Surrogate-model predictions

formula; functional; remark; result
NiAl (110) bonded to α-cristobalite-type SiO2 (001); ML-estimated r2SCAN+rVV10; this method failed a lab check: a work of adhesion's change between two substrates; interface separation energy 2.02 J/m²
Fm-3m Au(110) on I4/mcm Cr5B3(101); ML-estimated r2SCAN+rVV10; -; work of separation per unit area 3.32 J/m²
Fm-3m SrCl2(111) on R-3m RbLaSe2(10-14); ML-estimated r2SCAN+rVV10; -; work of separation per unit area 0.35 J/m²
Pmn21 WTe2(001) on Pm-3m CuAu3(110); ML-estimated r2SCAN+rVV10; -; work of separation per unit area 0.97 J/m²